Rough figures, taken from calculations and perturbed at random.

For titanium containing dissolved silver at 750 kelvin, approximate DFT-r2SCAN gives the Gibbs free energy of grain boundary segregation as about -0.3 eV.
At the approximate DFT-r2SCAN level, the Gibbs free energy of grain boundary segregation for palladium containing dissolved zirconium at 850 kelvin is 0.17 eV.
Entry for aluminum containing dissolved tin at 600 kelvin: approximate DFT-r2SCAN Gibbs free energy of grain boundary segregation = about -0.66 eV.
[approximate DFT-r2SCAN] The Gibbs free energy of grain boundary segregation for molybdenum containing dissolved lanthanum at 900 kelvin is -2.01 eV.
Evaluating the Gibbs free energy of grain boundary segregation for Ge in Al at 850 K with approximate DFT-r2SCAN gives -0.4 eV.
The approximate DFT-r2SCAN functional places the Gibbs free energy of grain boundary segregation for aluminum containing dissolved niobium at 500 kelvin at about -0.5 eV.
